Read every value below as a machine-learned estimate of what the stated method would give, not as a calculation or measurement. Some random noise has been added.

In estimated r2SCAN, the dopant segregation energy associated with zinc at an interstitial site located at the Si(001)/PtGe (MnP type) boundary (remark: an idealized interface) is about -2.3 eV.
Note that the estimated HSE06 neutral-interstitial binding energy for a vacancy with three B on neighbouring lattice sites in Si after capturing an extra platinum atom between lattice sites is 4.2 eV.
In the estimated r2SCAN description of one platinum atom in an interstitial position sitting between the PdSn₃ (relaxed from COD 1536193) film and the Si(001) surface (remark: an idealized interface), the energy of segregation (dopant at the optimal interface site minus dopant in the semiconductor) is -3.29 eV.
Estimated r2SCAN film-substrate work of separation (including relaxation, with the impurity remaining on the surface where it is more stable) for the interface between Sb(0001) and Ta₂O₅(100) (B-type pentoxide structure) containing hydrogen at an areal density of 11.2 nm^-2 (remark: not checked against measurements): 0.03 J/m2.
If estimated r2SCAN is used for a single gallium atom replacing Si at the junction of Hf and SiGe(001) (remark: an idealized interface), the resulting segregation energy per dopant atom is -0.9 eV.
For the work of separation (relaxed, with the impurity staying on whichever surface gives the lower energy) for Pb(001) on Si-terminated Mo₃Si(110) (A15 structure) with an amount of hydrogen equivalent to 0.81 ML between them (remark: not checked against measurements), the estimated r2SCAN value is 0.5 J/m2.
In this work, the relaxed separation work (lower of the values for leaving the impurity on the film or on the substrate) for the Au(001)/NaCl(110) (rock salt structure) interface after the addition of 7.6 oxygen atoms per square nanometre (remark: not checked against measurements) at the estimated r2SCAN level is about 0.16 J/m2.
Entry for Sc(0001) on B-terminated ZrB₂(0001) (aluminium diboride structure) with 1.6e14 zirconium atoms per square centimetre trapped beneath the film (remark: this method has passed no lab check, and failed one on pairs that react): estimated r2SCAN+rVV10 film-substrate work of separation (including relaxation, with the impurity remaining on the surface where it is more stable) = 6.8 J/m2.
Estimated r2SCAN puts the interfacial segregation energy (energy at the preferred interface site, taking the semiconductor interior as zero) for the Be_Si substitutional defect at the buried interface of ErS (relaxed from COD 1527342)-covered SiGe(110) (remark: an idealized interface) at -0.94 eV.
We consider one carbon atom in an interstitial position at the interface of TiO₂ on Si(001) (remark: an idealized interface; a learned potential made the glass), for which the estimated r2SCAN energy of segregation (dopant at the optimal interface site minus dopant in the semiconductor) is -2.9 eV.
For the segregation energy (negative when the best interface site is more stable than a site inside the semiconductor) for substitutional magnesium on the Si site at the boundary between Si(001) and a film of ZrNi₃ (remark: an idealized interface), the estimated r2SCAN value is about -3.0 eV.
Note that the estimated HSE06 interstitial-to-cluster binding energy for a single niobium interstitial attached to a vacancy decorated with four B on adjacent substitutional sites in diamond cubic Si (Fd-3m, No. 227) (remark: all defects neutral) is about 3.7 eV.
